Surrogate-model predictions

TiAl(110)/CaS(100) junction | ML-estimated r2SCAN+rVV10 (remark: this method failed a lab check: work of separation) | work of separation: 1.37 J/m²
ThIr5(0001)/NdHg(111) junction | ML-estimated r2SCAN+rVV10 | work of separation: 4.54 J/m²
AlInAs2(001) [zincblende (100)]/LaCuOS(001) junction | ML-estimated r2SCAN+rVV10 | work of separation: 1.69 J/m²
Ta6S(100)/NiAs(10-10) junction | ML-estimated r2SCAN+rVV10 | work of separation: 2.93 J/m²
Pnma BeAl2O4(100) on I-42d AgAlSe2(110) | ML-estimated r2SCAN+rVV10 | work of separation: 1.96 J/m²
AlF3(0001)/NaBiO3(0001) junction | ML-estimated r2SCAN+rVV10 | work of separation: 0.36 J/m²
Fm-3m Ca(100) on R-3c LaAlO3(01-12) | ML-estimated r2SCAN+rVV10 (remark: this method failed a lab check: work of separation) | work of separation: 1.17 J/m²
Pd(100)/LaRh(111) junction | ML-estimated r2SCAN+rVV10 | work of separation: 3.5 J/m²
OsB2(110) (ruthenium diboride type) with a Zr(0001) overlayer | ML-estimated r2SCAN+rVV10 (remark: this method has passed no lab check, and failed one on pairs that react) | work of separation: 5.07 J/m²
Mo2C(010)/YSi(010) junction | ML-estimated r2SCAN+rVV10 | work of separation: 2.77 J/m²
Ca4As2O(001)/CdTe(110) junction | ML-estimated r2SCAN+rVV10 | work of separation: 0.68 J/m²
YF3(010)/LiRhO2(0001) junction | ML-estimated r2SCAN+rVV10 | work of separation: 0.38 J/m²
Pbcn V2C(010) on Fm-3m Na2S(110) | ML-estimated r2SCAN+rVV10 (remark: this method failed a lab check: work of separation) | work of separation: 1.44 J/m²
Y2BiO2(001)/Os(0001) junction | ML-estimated r2SCAN+rVV10 | work of separation: 3.38 J/m²
Sn(100)/Ba5Ta4O15(0001) junction | ML-estimated r2SCAN+rVV10 (remark: this method failed a lab check: work of separation) | work of separation: 0.38 J/m²
Co2B(110)/ZrSi2(010) junction | ML-estimated r2SCAN+rVV10 | work of separation: 5.08 J/m²
Ni3P(110)/PrHg(110) junction | ML-estimated r2SCAN+rVV10 | work of separation: 2.48 J/m²
Mg(10-10)/CuSbS2(001) junction | ML-estimated r2SCAN+rVV10 (remark: this method failed a lab check: work of separation) | work of separation: 1.14 J/m²
HoTl(110)/Sb(0001) junction | ML-estimated r2SCAN+rVV10 | work of separation: 1.17 J/m²
Pd(111)/PtF4(010) junction | ML-estimated r2SCAN+rVV10 (remark: this method failed a lab check: work of separation) | work of separation: 1.41 J/m²
LaPt2(110)/V3B2(100) junction | ML-estimated r2SCAN+rVV10 | work of separation: 3.73 J/m²
Os(10-11)/TaRu(110) junction | ML-estimated r2SCAN+rVV10 | work of separation: 6.16 J/m²
LaH2(110)/Au(100) junction | ML-estimated r2SCAN+rVV10 | work of separation: 1.92 J/m²
NaScO2(10-14)/BaGeF6(10-10) junction | ML-estimated r2SCAN+rVV10 | work of separation: 0.38 J/m²
TaIr3(111)/YB12(111) junction | ML-estimated r2SCAN+rVV10 | work of separation: 6.2 J/m²
P4/mbm Nb3B2(111) on P6/mmm LaCu2(10-10) | ML-estimated r2SCAN+rVV10 | work of separation: 3.47 J/m²
Mg2SiO4(100)/SnO2(101) junction | ML-estimated r2SCAN+rVV10 | work of separation: 1.97 J/m²
P6322 BaAl2O4(0001) on R-3c LaAlO3(0001) | ML-estimated r2SCAN+rVV10 | work of separation: 1.9 J/m²
P-3m1 PdTe2(0001) on P63/mmc Mg(10-10) | ML-estimated r2SCAN+rVV10 | work of separation: 1.31 J/m²
Ni3Sn4(001)/Ir(100) junction | ML-estimated r2SCAN+rVV10 | work of separation: 3.99 J/m²
CoAl(110)/AlInN2(100) [wurtzite (11-20)] junction | ML-estimated r2SCAN+rVV10 (remark: this method failed a lab check: work of separation) | work of separation: 2.2 J/m²
Cr(110)/Ba2Nb5O9(001) junction | ML-estimated r2SCAN+rVV10 | work of separation: 2.18 J/m²